Surrogate-model predictions for known or invented materials (not simulated directly)

Calculations on AgCrP$_{2}$Se$_{6}$ [C2] with ML-r2SCAN+rVV10 yield a predicted band-gap energy of 0.9 eV.

With ML-r2SCAN, we obtain for K$_{3}$Ru$_{2}$O$_{6}$ (2$\bar{1}$$\bar{1}$6) [R3] an ionization potential (IP) of 3.0 eV.

Calculations on a stack with a mixed oxide of vanadium (50%) and yttrium (50%) between amorphous SiO$_{2}$ and amorphous HfO$_{2}$ with ML-r2SCAN (remark: a learned potential made the glass; this method failed a lab check; the HfO2 is largely crystalline) yield a threshold voltage shift of -0.24 V.

Calculations on ZnS(110) (F$\bar{4}$3m) on a ScAlN$_{2}$(010) (Pmc2$_{1}$) [wurtzite (10-10)] substrate with ML-r2SCAN+rVV10 with HSE06 band edges yield a VBO (film − the substrate) of 0.2 eV.

Calculations on AgGa$_{2}$VO$_{6}$ [I$\bar{4}$2m] with ML-r2SCAN yield a predicted band-gap energy of 2.4 eV.

Calculations on YScCuSe4 [Pm] with ML-r2SCAN yield an incompressibility of 55 GPa.

With ML-r2SCAN, we obtain for crystalline Cu$_{3}$Ta on an a-HfO$_{2}$ substrate, with 2 interfacial O atoms per nm² (remark: a learned potential made the glass) an unrelaxed work of adhesion of 3.2 J/m^2.

With ML-HSE06, we obtain for AgZr$_{4}$S$_{8}$ [F$\bar{4}$3m] a predicted band-gap energy of 0.0 eV.